Estimated by a model fitted to DFT

Task: estimate the estimated HSE06 result for the germanium–tungsten complex (GeZr–WZr) in monoclinic zirconium(IV) oxide (remark: shallow levels aren't counted).
Answer: (2−/3−) triple acceptor level above the valence band 5.12 eV

Q: What does ML-HSE06 give for the cadmium–nitrogen complex (CdGa–NP) in zinc-blende gallium monophosphide?
A: The association energy (positive means attraction) for Fermi level in the middle of the gap is 0.41 eV.

Task: estimate the surrogate HSE06 result for the indium–tantalum complex (InMo–TaMo) in 2H-moly disulfide.
Answer: association energy (positive means attraction) for Fermi level at the valence band maximum -0.13 eV

Q: What does surrogate r2SCAN give for migration of the palladium interstitial in orthorhombic yttrium(III) fluoride (q=0)?
A: The migration barrier is 0.77 eV.

Task: estimate the ML-estimated HSE06 result for the boron–platinum complex (BGe–PtSi) in zinc-blende Si0.5Ge0.5 (alloy with ordered site occupancy) (remark: shallow levels aren't counted).
Answer: (0/−) acceptor level above the valence band 0.41 eV

Q: What does ML-predicted r2SCAN give for P migration by the vacancy mechanism in TiSi2 (Fddd) (C54, on Ti's site, paired with a vacancy of Ti)?
A: The migration barrier is 3.6 eV.

Q: What does ML-estimated HSE06 give for the beryllium–gallium complex (BeIn–GaIn) in zinc-blende indium monophosphide (F-43m, #216)?
A: The association energy (positive means attraction) for Fermi level in the middle of the gap is -0.06 eV.

Task: estimate the estimated HSE06 result for the sulfur–copper complex (S_As–Cu_i) in zinc-blende gallium monoarsenide (remark: shallow levels aren't counted).
Answer: (2+/0) transition level below the conduction band 0.48 eV

Q: What does ML-HSE06 give for Na on Al's site next to a vacancy of Al in rhombohedral LaAlO3 (R-3c)?
A: The association energy (positive means attraction) for (Na_Al–V_Al)′′′ from Na_Al′′ + V_Al′ is 0.55 eV.

Task: estimate the surrogate HSE06 result for Ga on Al's site next to interstitial Ni in alpha-Al2O3 (R-3c).
Answer: association energy (positive means attraction) for (Ga_Al–Ni_i)^• from Ga_Al^× + Ni_i^• 0.11 eV

Q: What does estimated HSE06 give for C migration by the vacancy mechanism in BeO (P63mc) (wurtzite, on O's site, paired with a vacancy of O, charge +2)?
A: The migration barrier is 2.81 eV.

Task: estimate the ML-predicted HSE06 result for the chromium–fluorine complex (Cr_i–F_i) in alpha-quartz silicon(IV) oxide (P3221, #154).
Answer: association energy (positive means attraction) for (Cr_i–F_i)^× from Cr_i^• + F_i′ 1.58 eV